Estimates for ideal, clean interfaces

Within ML-predicted r²SCAN+rVV10, the Cmce gallium(100)/I4/mmm NbGa3(001) interface is found to have a work of separation W_sep of 2.3 J/m².